Please note that all values here are machine-learned estimates of the indicated method's results, not actual calculations or measurements. Some random noise has been added.

What does surrogate r2SCAN give for the relaxed separation work (lower of the values for leaving the impurity on the film or on the substrate) of the Mo(110)-on-Hf-ended orthorhombic perovskite-type SrHfO3(101) interface carrying a sheet density of 3.0e14 H atoms per cm² (remark: not checked against measurements)? 1.0 J/m².
For the relaxed work of separation (cost per unit area of detaching the film, with the impurity on the more favourable face) for Cu(111) on Ti-ended TiB2(0001) (aluminium diboride structure) with 11.2 N atoms per square nanometre where the two meet (remark: this method has passed no lab check, and failed one on pairs that react), the surrogate r2SCAN+rVV10 value is 2.64 J/m².
The surrogate r2SCAN value of the relaxed separation energy per unit area for the Sn(100)/β-YF3-type YF3(001) junction incorporating a sheet density of 5.7e14 F atoms per cm² (remark: not checked against measurements) is 0.9 J/m2.
For the Cu(001)-on-rock salt-type TaN(001) interface carrying O at an areal density of 4.2 nm^-2 (remark: not checked against measurements), the film-substrate work of separation (including relaxation, with the impurity remaining on the surface where it is more stable) at the surrogate r2SCAN level of theory is about 1.0 J/m².
For the work of separation (relaxed separated slabs minus the joined interface, per unit area, with the impurity on its preferred side) of a layer of Pd(001) on a substrate of SrMoO3(110) (cubic perovskite structure) with Al at 10.1 atoms per nm² sandwiched between them (remark: this method has passed no lab check, and failed one on pairs that react), surrogate r2SCAN+rVV10 yields 2.65 J/m2.
The table lists the surrogate r2SCAN work of separation (relaxed separated slabs minus the joined interface, per unit area, with the impurity on its preferred side) for the Au(111)/Mo-ended Mo3Si(001) (A15 structure) interface after the addition of 5.6 atoms/nm² of N (remark: not checked against measurements) as 1.4 J/m2.
The value we adopt for the surrogate r2SCAN relaxed work of separation (impurity left on the energetically preferred surface) of the Ni(001)-on-Ga2O3(010) (β-gallia structure) interface carrying H at an areal density of 5.1 nm^-2 (remark: not checked against measurements) is 1.8 J/m2.
